Ga12SbAs2P9 (space group Cm)
functional: ML-r2SCAN+rVV10
estimated band gap: 1.25 eV

Mg3YNi8 (space group R3m)
functional: ML-DFT-r2SCAN
estimated band gap: 0.00 eV